Surrogate-model predictions

* AlGa3N4 (010) [wurtzite (11-20)]/Bi2SiO5 (100) interface: ML-estimated r²SCAN+rVV10 interfacial work of separation 2.56 J/m²
* P42/mnm IrO2(110) on Fm-3m NaCl(100): ML-estimated r²SCAN+rVV10 (remark: this method failed a lab check: work of separation) interfacial work of separation 0.89 J/m²
* TiGa3 (001)/Ti3O (0001) interface: ML-estimated r²SCAN+rVV10 interfacial work of separation 4.1 J/m²
* Ba2ZnBi2 (110)/rhombohedral InSe (0001) interface: ML-estimated r²SCAN+rVV10 interfacial work of separation 0.38 J/m²
* Pnma SrNbO3(010) on P42/nmc HfO2(001): ML-estimated r²SCAN+rVV10 (remark: this method failed a lab check: work of separation) interfacial work of separation 1.47 J/m²
* SrO (110) (rock salt type) covered by Al (001): ML-estimated r²SCAN+rVV10 (remark: this method failed a lab check: a work of adhesion's change between two substrates) interfacial work of separation 1.6 J/m²
* Ti3Se4 (11-20)/Ge2Sb2Te5 (0001) interface: ML-estimated r²SCAN+rVV10 (remark: this method failed a lab check: work of separation) interfacial work of separation 0.19 J/m²
* Ir (111)/CdAs2 (100) interface: ML-estimated r²SCAN+rVV10 (remark: this method failed a lab check: work of separation) interfacial work of separation 2.2 J/m²
* Pnma NiGe(001) on Fm-3m SrO(100): ML-estimated r²SCAN+rVV10 (remark: this method failed a lab check: work of separation) interfacial work of separation 0.91 J/m²
* Pm-3m PdCu3(111) on Fm-3m SrO(100): ML-estimated r²SCAN+rVV10 (remark: this method failed a lab check: work of separation) interfacial work of separation 0.89 J/m²
* B-ended MgB2 (0001) (aluminium diboride type) covered by Be (0001): ML-estimated r²SCAN+rVV10 (remark: this method has passed no lab check, and failed one on pairs that react) interfacial work of separation 4.32 J/m²
* LaB6 (111) (calcium hexaboride type) covered by Fe (110): ML-estimated r²SCAN+rVV10 (remark: this method has passed no lab check, and failed one on pairs that react) interfacial work of separation 2.97 J/m²
* P21/m ZrTe3(001) on Pnma P2O5(100): ML-estimated r²SCAN+rVV10 (remark: this method failed a lab check: work of separation) interfacial work of separation 0.19 J/m²
* CaBr2 (010)/KBr (100) interface: ML-estimated r²SCAN+rVV10 interfacial work of separation 0.15 J/m²
* Ti3B4 (001)/Mo2N (100) interface: ML-estimated r²SCAN+rVV10 interfacial work of separation 3.56 J/m²
* Ti2AlN (0001)/FeNi3 (111) interface: ML-estimated r²SCAN+rVV10 interfacial work of separation 5.58 J/m²
* MoSi2 (001) (molybdenum disilicide type) covered by Ca (001): ML-estimated r²SCAN+rVV10 (remark: this method has passed no lab check, and failed one on pairs that react) interfacial work of separation 2.49 J/m²
* Gd2BiO2 (001)/Pt2Si (100) interface: ML-estimated r²SCAN+rVV10 interfacial work of separation 2.88 J/m²
* TaC (100)/ScRh3 (110) interface: ML-estimated r²SCAN+rVV10 interfacial work of separation 3.42 J/m²
* HfSi2 (101) (C49 type) covered by Ba (110): ML-estimated r²SCAN+rVV10 (remark: this method has passed no lab check, and failed one on pairs that react) interfacial work of separation 1.79 J/m²
* Ga (001)/Pm (0001) interface: ML-estimated r²SCAN+rVV10 interfacial work of separation 2.53 J/m²
* Si2N2O (010) (sinoite type) covered by Ca (001): ML-estimated r²SCAN+rVV10 (remark: this method failed its lab check) interfacial work of separation 2.39 J/m²
* P63/mmc Os(10-10) on P63/mmc NiSb(10-11): ML-estimated r²SCAN+rVV10 interfacial work of separation 3.6 J/m²
* HgI2 (001)/AlGaAs2 (100) [zincblende (110)] interface: ML-estimated r²SCAN+rVV10 interfacial work of separation 0.19 J/m²